Q: What does ML-r2SCAN with hybrid band edges give for an a-Al0.7B0.3O1.5 gate dielectric on GaN (remark: a learned potential made the glass; this method failed a lab check)?
A: The conduction-band edge of Al0.7B0.3O1.5 above that of GaN is 3.31 eV.

Q: What does ML-r2SCAN with hybrid band edges give for amorphous HfO2 on InGaP2 (remark: a learned potential made the glass; this method failed a lab check)?
A: The conduction-band edge of HfO2 above that of InGaP2 is 2.02 eV.

Task: estimate the ML-r2SCAN with hybrid band edges result for an a-Ti0.7Al0.3O1.85 gate dielectric on GaN (remark: a learned potential made the glass; this method failed a lab check).
Answer: conduction-band edge of Ti0.7Al0.3O1.85 above that of GaN 0.94 eV

Task: estimate the ML-r2SCAN with hybrid band edges result for an a-Sr0.7Al0.3O0.84N0.21 gate dielectric on 4H-SiC (remark: a learned potential made the glass; this method failed a lab check).
Answer: conduction-band edge of Sr0.7Al0.3O0.84N0.21 above that of 4H-SiC -0.31 eV

Task: estimate the ML-r2SCAN with hybrid band edges result for an a-Ti0.7Nb0.3O2.15 gate dielectric on WS2 monolayer (remark: a learned potential made the glass; this method failed a lab check).
Answer: conduction-band edge of Ti0.7Nb0.3O2.15 above that of WS2 -0.01 eV

Task: estimate the ML-r2SCAN with hybrid band edges result for an a-Mg2Ta2O7 gate dielectric on Si (remark: a learned potential made the glass; this method failed a lab check).
Answer: conduction-band edge of Mg2Ta2O7 above that of Si 1.18 eV

Task: estimate the ML-r2SCAN with hybrid band edges result for an a-Hf0.7Ta0.3O2.15 gate dielectric on SiGe3 (remark: a learned potential made the glass; this method failed a lab check).
Answer: conduction-band edge of Hf0.7Ta0.3O2.15 above that of SiGe3 1.91 eV

Q: What does ML-r2SCAN with hybrid band edges give for an a-Sm0.7Ge0.3O1.65 gate dielectric on GaN (remark: a learned potential made the glass; this method failed a lab check; 4f levels left out)?
A: The conduction-band edge of Sm0.7Ge0.3O1.65 above that of GaN is 1.45 eV.